According to ML-DFT-r2SCAN, the calcium rhodium lithium nitride Ca$_2$RhLiN [No. 123] has a daylight transmittance of a 10 nm film of 43 %.
At the ML-DFT-r2SCAN level, intermetallic GaOs$_7$ [No. 139] shows a daylight transmittance of a 10 nm film of 11 %.
According to ML-r2SCAN+rVV10, Li3Pd4Te [Im-3m] has a daylight transmittance of a 10 nm film of 33 %.
At the ML-DFT-r2SCAN level, Mg$_7$CuAs$_7$PPt$_{24}$ [No. 99] shows a daylight transmittance of a 10 nm film of 21 %.
According to ML-DFT-r2SCAN, Re$_3$Si$_{14}$Ru$_7$W$_5$Au$_7$ [No. 160] has a daylight transmittance of a 10 nm film of 21 %.
At the ML-DFT-r2SCAN level, the zirconium rhodium oxide Zr$_6$RhO [No. 148] shows a daylight transmittance of a 10 nm film of 19 %.
According to ML-DFT-r2SCAN, intermetallic Y$_2$MgCu$_4$ [No. 140] has a daylight transmittance of a 10 nm film of 35 %.
According to ML-DFT-r2SCAN, Sr$_3$Mn$_6$V$_2$NiSb$_{12}$ [No. 166] has a daylight transmittance of a 10 nm film of 31 %.
According to ML-DFT-r2SCAN, intermetallic Ir$_2$CrZn [No. 139] has a daylight transmittance of a 10 nm film of 11 %.
At the ML-r2SCAN+rVV10 level, Ba$_{10}$Sr$_2$YAl$_2$Bi$_{12}$ [No. 12] shows a daylight transmittance of a 10 nm film of 40 %.
According to ML-DFT-r2SCAN, BaPdSnGe2 [I4mm] has a daylight transmittance of a 10 nm film of 27 %.
According to ML-DFT-r2SCAN, Y8CuGa3 [P63mc] has a daylight transmittance of a 10 nm film of 28 %.
At the ML-DFT-r2SCAN level, the praseodymium gadolinium iron germanide PrGdFe$_2$Ge$_6$ [No. 14] shows a daylight transmittance of a 10 nm film of 19 %.
At the ML-DFT-r2SCAN level, La4Ir7Ge6 [Im-3m] shows a daylight transmittance of a 10 nm film of 17 %.
According to ML-DFT-r2SCAN, ZrTa$_2$Mn$_2$AgSn$_4$ [No. 65] has a daylight transmittance of a 10 nm film of 22 %.
At the ML-DFT-r2SCAN level, intermetallic LaPt$_2$Ga$_4$ [No. 62] shows a daylight transmittance of a 10 nm film of 28 %.